# Properties predicted by machine learning for known or invented materials (not calculations)

* triclinic V4Li3Rb6Cs2HO16 (P-1, no. 2), neutral O vacancy defect (Va_O), O-rich: ML-r2SCAN+rVV10 ΔEf 4.78 eV